Properties predicted by machine learning for real and hypothetical materials.

Hf2MgTiZn4Ni2 (No. 225) / ML-r2SCAN / reflectivity at 550 nm 51.7 %
Zr2Rh3Zn (P-3m1) / ML-r2SCAN / reflectivity at 550 nm 41.5 %
TaNbGe (No. 62) / ML-r2SCAN / reflectivity at 550 nm 52.7 %
Sr3Cd8Ga4 (No. 139) / ML-r2SCAN / reflectivity at 550 nm 62.6 %
Cu2NiAl (Fm-3m) / ML-r2SCAN / reflectivity at 550 nm 55.6 %
La3Zn (No. 123) / ML-r2SCAN / reflectivity at 550 nm 65.1 %
LaAl7Zn4Ag2 (No. 1) / ML-r2SCAN / reflectivity at 550 nm 67.5 %
Sb10Te3 (R-3m) / ML-r2SCAN+rVV10 / reflectivity at 550 nm 74.4 %
YAu4P6 (No. 187) / ML-r2SCAN / reflectivity at 550 nm 43.4 %
La2SnBi5 (Cmmm) / ML-r2SCAN+rVV10 / reflectivity at 550 nm 65.6 %
Co6AuZn5 (No. 65) / ML-r2SCAN / reflectivity at 550 nm 56.1 %
Tb3BeFe3Os (No. 223) / ML-r2SCAN / reflectivity at 550 nm 54.7 %
Y6Se2NS3 (No. 12) / ML-r2SCAN / reflectivity at 550 nm 51.7 %
Co12AuB5 (Immm) / ML-r2SCAN / reflectivity at 550 nm 57.2 %
YbFe4B (No. 191) / ML-r2SCAN / reflectivity at 550 nm 56.1 %
NiIn2Se4 (Fd-3m) / ML-r2SCAN / reflectivity at 550 nm 28.5 %